Surrogate-model predictions

We ran surrogate r2SCAN+rVV10 on CsCl-type LiTl(100) grown on cubic Rb2SnCl6(100) (remark: this method failed a lab check: work of separation) and found that its work of separation is 0.33 J/m².